A machine-learned model estimated all of the following values to approximate the stated functional; they are not calculations or measurements. Some random noise has been added.

For an interface between amorphous Al0.6Hf0.4O1.7 and SiGe(001) containing one Ti atom in an interstitial position (remark: an idealized interface; a learned potential made the glass), the segregation energy (minimum dopant energy over interface sites minus its energy within the semiconductor) at the surrogate r2SCAN level of theory is -1.5 eV.
Our surrogate r2SCAN estimate of the segregation energy per atom (most stable interface position minus a position inside the semiconductor) for Be at a site normally held by Si sitting between the Ti2Ga3 (relaxed from COD 1522704) film and the Si(001) surface (remark: an idealized interface) is -2.1 eV.
According to surrogate r2SCAN, the segregation energy per dopant atom for the N-on-Si substitution at the interface that SiGe(110) forms with Cr3Si (remark: an idealized interface) equals -2.20 eV.
Our surrogate r2SCAN estimate of the segregation energy per dopant atom for an interstitial Mo atom at the YZn/Si(110) interface (remark: an idealized interface) is about -2.5 eV.
Surrogate r2SCAN bulk-to-interface segregation energy for Bi at a site normally held by Si at the interface that Si(110) forms with MoN (remark: an idealized interface): -0.6 eV.
Within surrogate r2SCAN, the energy of segregation (dopant at the optimal interface site minus dopant in the semiconductor) for Be substituting for Ge at an interface site in the TaN/Ge(111) stack (remark: an idealized interface) comes to -1.1 eV.
Turning to Ta5Sb4 (relaxed from COD 2008329) on Ge(111) with interstitial Mo at the interface (remark: an idealized interface), the surrogate r2SCAN bulk-to-interface segregation energy amounts to about -2.5 eV.
Estimated bulk-to-interface segregation energy for the Sc5Si3/Si(111) interface with interstitial N (remark: an idealized interface) (surrogate r2SCAN): about -1.9 eV.
Surrogate r2SCAN predicts the best-site segregation energy for Sc at an interstitial site at the boundary between Si(001) and a film of HfH2 (remark: an idealized interface) to be -2.0 eV.
We report the surrogate r2SCAN dopant segregation energy for the Pd5B2 (relaxed from COD 1525620)/Si(001) interface with Mg at a site normally held by Si (remark: an idealized interface) as -3.4 eV.
The short answer is that the surrogate r2SCAN dopant segregation energy (positive if the dopant prefers the semiconductor interior to every interface site) for an extra H atom between lattice sites sitting between the Ta film and the Si(001) surface (remark: an idealized interface) is -2.12 eV.
